Compound, Symmetry, Functional, Estimated VBM–CBM gap [eV]
VBeS3, #36, ML-r2SCAN meta-GGA, 0.12
Np2CaLiK2S6, #15, ML-r2SCAN+rVV10, 0.59